Compound; Space group; Case; Theory; Remark; Result
KHg2(BO3)F2; #155; -; ML-r2SCAN; -; B0 47.2 GPa
C7H7NO3S; #2; -; ML-r2SCAN+rVV10; -; CBM effective mass 5.4 m_e
Sr(NH3)2Br2(40-1) surface; #12; -; ML-r2SCAN+rVV10; -; ionization energy 6.50 eV
Y12Ge5S28; P1; (110) surface; ML-r2SCAN+rVV10; -; ionization energy 5.76 eV
TiO2(-111) surface; #14; -; ML-r2SCAN; -; ionization energy 7.52 eV
Pb3Ir4O14; R-3m; neutral O vacancy, O-rich; ML-r2SCAN; -; E_f 0.48 eV
amorphous Ge0.53Si0.4Hf0.07O2; -; -; ML-r2SCAN with HSE06's shift; "a learned potential made the glass; this method failed a lab check"; estimated E_Tauc 5.45 eV
ZrMnSnO6; #2; -; ML-r2SCAN; -; CBM effective mass 2.38 m_e
KAlSi(102) surface; #129; -; ML-RPBE; -; RPBE ΔE_ads(*H) -0.05 eV
a-Ge0.9La0.1O1.42N0.35/Si; -; -; ML-r2SCAN with hybrid band edges; "a learned potential made the glass; this method failed a lab check"; conduction band lineup (Ge0.9La0.1O1.42N0.35 measured from Si) 0.46 eV
Rb2TiO3; #63; -; ML-r2SCAN+rVV10; -; formation energy -2.65 eV per atom
Zr17MoO18; #189; neutral oxygen vacancy (V_O), oxygen chemical potential at its upper limit; ML-PBEsol; -; E_f 4.96 eV
GaAs/Ge0.875Sn0.125 on AlAs0.75Sb0.25(001); -; -; ML-HSE06 with spin–orbit coupling; this method failed a lab check; conduction band lineup (Ge0.875Sn0.125 measured from GaAs) -0.13 eV
AlRh(110) surface; #221; -; ML-r2SCAN; -; E_vac − EF 4.92 eV
Pd5B2 on Si(111); -; -; ML-r2SCAN with HSE06 band edges; this method failed a lab check; n-type barrier height 0.62 eV
CuFeO3; #65; -; ML-r2SCAN+U; -; modulus of elasticity in shear 65 GPa
Cu2HgSiS4 (110)/CuAlS2 (101) interface; -; -; ML-r2SCAN+rVV10 with HSE06 band edges; -; valence band lineup (Cu2HgSiS4 measured from CuAlS2) 0.14 eV
K2HPO4·2H2O; #14; -; ML-r2SCAN; -; mh 26.9 m_e
amorphous Ge0.13Sb0.32Te0.23S0.32; -; -; ML-HSE06; a learned potential made the glass; estimated band gap (tail states excluded) 1.67 eV
Sb2(SO4)3; P21/c; -; ML-PBEsol+U; -; static εr 18.0
Y3SbAs2; #71; -; ML-r2SCAN+rVV10; -; B0 76 GPa
SrRh6GeSn3; #187; -; ML-r2SCAN; -; ωp 3.14 eV
Ca3Ru2Ga3; #62; -; ML-PBEsol; -; ρ(300 K) 88 micro-ohm cm
AlxGa1−xSb (x = 0.1875)/Hg0.25Cd0.75S0.125Se0.875 heterojunction (substrate: InAs(001)); -; -; ML-HSE06 with spin–orbit coupling; this method failed a lab check; conduction band lineup (Hg0.25Cd0.75S0.125Se0.875 measured from Al0.1875Ga0.8125Sb) -1.05 eV
AlGa3N4; P3m1; N on Al's site; ML-r2SCAN with HSE06 band edges; further charges may be stable; E(+1/0) - E_VBM 1.92 eV
Fe2PdO4; P4/ncc; -; ML-r2SCAN; -; modulus of elasticity in shear 39.2 GPa
CaMgZn4Ta4Ge4; #156; -; ML-r2SCAN; -; modulus of elasticity in shear 63 GPa
LiPtBi; F-43m; neutral Pt vacancy, Pt-rich; ML-r2SCAN; -; E_f 0.78 eV
CaBi2Te4; C2/c; (221) surface; ML-r2SCAN+rVV10; -; surface formation energy 0.39 J/m^2
FrK2Sc9Te12; #7; -; ML-r2SCAN; -; modulus of elasticity in shear 21.7 GPa
YPdBi; #216; temperature: 300; ML-r2SCAN; -; isotopically pure average lattice thermal conductivity at room temperature (r2SCAN, BTE) 6.7 W m⁻¹ K⁻¹
GdO(NO3); #39; -; ML-r2SCAN; -; formation energy -1.77 eV per atom